A fitted model's guesses for real and hypothetical materials

Ag2GaBS4 (I-4), Mg on Ga's site by ML-r2SCAN with HSE06 band edges (remark: further charges may be stable) => transition level ε(0/-) measured from the VBM 0.15 eV
Ca2Ru6P3 (P-62m) by ML-r²SCAN => estimated band gap 0.00 eV
YSb₁₅Br₄₈ (Cm) by ML-HSE06+D3 => E_f -0.71 eV per atom
junction between In₀.₃₁₂₅Ga₀.₆₈₇₅As₀.₅P₀.₅ and In₀.₆₈₇₅Al₀.₁₈₇₅Ga₀.₁₂₅P (substrate: InP(001)) by ML-HSE06 + SOC (remark: this method failed a lab check) => band offset VBM(In₀.₃₁₂₅Ga₀.₆₈₇₅As₀.₅P₀.₅) − VBM(In₀.₆₈₇₅Al₀.₁₈₇₅Ga₀.₁₂₅P) 0.39 eV
CrAs2 (R-3m) by ML-r2SCAN+rVV10 => estimated band gap 0.00 eV
SrNi2Si (Pmmn) by ML-r²SCAN => intrinsic resistivity at 300 K 11.9 μΩ·cm
PtS₂ (P-3m1), Mn replacing Pt (Mn_Pt), defect formation energy minimized over growth conditions by ML-r2SCAN+rVV10 with HSE06 band edges (remark: further charges may be stable) => midgap formation energy 0.15 eV
film of Co₃Mn on ZrO₂ by ML-r²SCAN (remark: a learned potential made the glass) => W_sep (unrelaxed) 2.12 J/m^2